Estimates, from a fitted model

# ML-estimated Young modulus [GPa]; ML-estimated mean atomic volume [Å³ per atom]
Sr4Bi6SO12: 58 18.81
AlMo<sub>2</sub>N: 281 12.59
CeSi3: 150 18.33
CMo<sub>2</sub>Ni: 325 11.73
Al<sub>2.9</sub>Ge<sub>0.1</sub>Ni<sub>2</sub>: 229 13.69
Sc<sub>3</sub>AlCN: 248 14.69
SrGd<sub>2</sub>In<sub>2</sub>O<sub>7</sub> [I4/mmm]: 167 13.99
Ca<sub>3</sub>Mg<sub>2</sub>Cu<sub>13</sub>: 96 16.11
Eu<sub>2</sub>CaFe<sub>2</sub>O<sub>7</sub>: 181 12.17
SiC<sub>1.017</sub>Mn<sub>0.0112</sub>Al<sub>0.0037</sub> [P6<sub>3</sub>mc]: 404 10.48
Os<sub>3</sub>C<sub>12</sub>Cl<sub>2</sub>S<sub>11.52</sub>O<sub>0.48</sub>: 18.1 22.1
Sm<sub>3</sub>NbO<sub>7</sub>: 184 13.92
AuAs: 54 20.8
Si4ZrSn4Sb: 103 23.0
Si<sub>0.5</sub>Zr<sub>0.5</sub>N: 302 11.51
CN<sub>3</sub>: 19.4 12.41
RuIn<sub>2</sub>: 160 18.75
Al6P: 104 18.20
TiRhSb: 155 18.61
ordered LiSn<sub>0.5</sub>Ge<sub>0.5</sub> [P6<sub>3</sub>/mmc]: 56 19.05
Li<sub>3</sub>Fe<sub>3</sub>Te<sub>2</sub>O<sub>12</sub>: 165 10.50
ZrPt<sub>5</sub>: 251 15.89
Co<sub>0.36</sub>Ni<sub>0.64</sub>N: 190 9.55
InMn<sub>6</sub>O<sub>2</sub>Sr: 134 14.76